Output of a DFT surrogate for real and hypothetical materials.

| Compound | Space group | Functional | Remark | Result |
|---|---|---|---|---|
| RbAg2O3 | Pmmn | ML-DFT-PBEsol | - | electron-phonon resistivity at 300 K 32.8 uOhm cm |
| La2NTeF | No. 119 | ML-DFT-r2SCAN | without LO-TO splitting | highest phonon wavenumber at q = 0 (without LO–TO splitting) 437 cm⁻¹ |